These calculated values have been blurred a little, so none is exact.

In this work, the migration barrier within the (0 0 1) plane for diffusion of the Mg_Ga-v_Ga complex in wurtzite gallium mononitride (charge state -4) (remark: The guest and the vacancy have formal charges of one sign, so they may repel, and be kept together only by the definition) at the approximate DFT-HSE06 level is 2.57 eV.
The approximate DFT-r2SCAN data give the unrelaxed Wad for crystalline Ta3Zr on an a-ZrO2 substrate, with 2 O/nm² at the interface (remark: a learned potential made the glass) as 3.4 J/m^2.
In this work, the E(solute at interface) − E(solute in bulk GaAs) for Be replacing Ga or In at the interface of In0.25Ga0.75As grown on GaAs(001) (sheet concentration of 1.56×10¹⁴ atoms/cm²) at the approximate DFT-r2SCAN level is -0.09 eV.
Q: What is the approximate DFT-r2SCAN change in the band offsets of In0.5Ga0.5As relative to InP for Bi replacing As or P at the interface of In0.5Ga0.5As grown on InP(001) (sheet concentration of 0.72×10¹⁴ atoms/cm²)? A: -0.01 eV.
With exchange and correlation described by approximate DFT-r2SCAN, the transition level ε(-/2-) measured from the VBM for Ge on Al's site next to a vacancy of Al in wurtzite AlN (P63mc) is 2.31 eV.
Within approximate DFT-r2SCAN, the segregation energy per point defect for a Cu Σ3(111) grain boundary with vacancies at both the loose site and the tight site (4-fold supercell) comes to about -0.28 eV.
[approximate DFT-r2SCAN] The segregation energy from bulk Ge for the GaAs/Ge(001) heterojunction with Sb replacing an interfacial Ge atom (sheet concentration of 1.55×10¹⁴ atoms/cm²) is -0.1 eV.
The approximate DFT-r2SCAN result for the energy to move the impurity from the Si0.75Ge0.25 interior to the silicon interior of Be in place of Ge or Si at the interface of Si on Si0.75Ge0.25(001) (1.66×10¹⁴ per cm²) (remark: the alloy is an ordered stand-in) is 0.2 eV.
For a Sn dopant on a Si site complexed with F in an interstitial position in low quartz (silicon(IV) oxide) (remark: Sn_Si–F_i can rearrange into a lower defect), approximate DFT-HSE06 gives the transition level ε(0/-) measured down from the CBM as 6.2 eV.
The approximate DFT-HSE06 number for the three-dimensional migration energy of Zr_i migration in rhombohedral lithium metatantalate (charge state +4) (remark: The r2SCAN search in the smaller supercell gave a path whose top lies 0.2 eV above this path's highest saddle in that same cell; In r2SCAN the search met a form with two or more host atoms on other elements' sites, 1.7 eV under the path's top) is about 3.87 eV.
For a system consisting of a CdS1−xTex (x = 0.75)/cadmium telluride heterostructure on CdTe(110), the approximate HSE06+SOC valence band offset of the first layer with respect to the second layer is about -0.18 eV.
Going by approximate r2SCAN+rVV10 with HSE06 band edges, the valence band offset of the film with respect to the substrate for the orthorhombic molybdenum trioxide (100)/tetragonal praseodymium oxytelluride (102) heterojunction (remark: 4f levels left out) should be -3.07 eV.
In approximate DFT-r2SCAN, the metastable transition level ε(7+/6+) measured from the VBM associated with a C dopant on an O site complexed with a Cl dopant on an O site in monoclinic zirconium(IV) oxide (remark: the host may rearrange around C_O–Cl_O(+7); C_O–Cl_O(+7) may not be converged; a level of C_O–Cl_O may be missing) is 2.1 eV.
Evaluating the Eb for neutral pair from neutral constituents (positive means attraction) for a Sc dopant on a Hf site complexed with F in an interstitial position in monoclinic hafnium(IV) oxide (remark: Sc_Hf–F_i(0) can rearrange into a lower defect; the host may rearrange around Sc_Hf–F_i(0); Sc_Hf–F_i can rearrange into a lower defect; the host may rearrange around F_i(0); F_i can rearrange into a lower defect) with approximate DFT-HSE06 gives 0.69 eV.
